Output of a DFT surrogate for possibly hypothetical materials:

monoclinic Cl₂CoH₁₈N₇SbSe (space group C2/m) | ML-r2SCAN+rVV10 shifted to the HSE06 gap | direct absorption onset at α = 10 μm⁻¹ 4.91 eV
triclinic C₂₃H₁₅AsO (space group P1̄) | ML-r2SCAN+rVV10 shifted to the HSE06 gap | direct absorption onset at α = 10 μm⁻¹ 3.89 eV
CdIn4Sb4Se (space group R3m) | ML-r2SCAN+rVV10 shifted to the HSE06 gap | direct absorption onset at α = 10 μm⁻¹ 1.86 eV
orthorhombic CsKLa₂O₄ (cesium potassium lanthanum oxide) (space group Cmcm) | ML-r2SCAN shifted to the HSE06 gap | direct absorption onset at α = 10 μm⁻¹ 5.34 eV